Output of a DFT surrogate for possibly hypothetical materials

Within ML-DFT-r2SCAN, Ca₄YTh₂Ge₇Au₃ (space group R3m, #160) is found to have a width of hyperbolic range of 0.000 eV.
Within ML-DFT-r2SCAN, Mg3Sc10Ge3P16 (space group P-43n) is found to have a density of 3.24 g/cm³.
RhAu2Zn6 (space group C2/m) was studied in ML-DFT-r2SCAN, where its reflectance (650 nm) equals 62.8 %.
BaNaTa13VO8 (space group P6/mmm) was studied in ML-DFT-r2SCAN, where its log moment slope with log volume equals 3.21.
Within ML-r2SCAN+rVV10 shifted to the HSE06 gap, SrTl₃SbS₂ (space group P3̄, #147) is found to have a direct absorption at 589 nm of 17.9 per μm.
Within ML-DFT-r2SCAN, Ni₁₂GaSi₃ (space group P1̄, #2) is found to have an elastic constant (C66) of 114.5 GPa.
MnGa₄₂As₂₁Pd₉ (space group P31m, #157) was studied in ML-DFT-r2SCAN, where its sunlight absorbed by an opaque piece equals 52.0 %.
ZrSnNb₂O₆N₂ (space group P1̄, #2) was studied in ML-DFT-r2SCAN, where its net moment equals 0.000 μB/atom.
Ta₇Ti₇MnCr₂₄N (space group Pm, #6) was studied in ML-DFT-r2SCAN, where its lowest plasmon equals 13.7 eV.
Ag2SnSeS2 (space group Imm2) was studied in ML-r2SCAN+rVV10 and r2SCAN, where its largest longitudinal g equals 100 mV m/N.
Within ML-DFT-r2SCAN, Si₄Co₂AsPd (space group Pm, #6) is found to have an elastic constant (C11) of 270 GPa.
Ca(OCN)I (space group Pnma, #62) was studied in ML-DFT-HSE06, where its birefringence equals 0.161.